# Estimates from a network trained on simulations for known or invented materials (not first-principles results)

Q: What does ML-r2SCAN+D3 give for amorphous Ge₃₃Se₆₇ (remark: a learned potential made the glass)?
A: The predicted band gap E_g excluding band-tail states is 1.65 eV.

Task: estimate the ML-HSE06 hybrid DFT result for amorphous Sb₂₄Te₂₈Se₄₈ (remark: a learned potential made the glass).
Answer: predicted band gap E_g excluding band-tail states 1.28 eV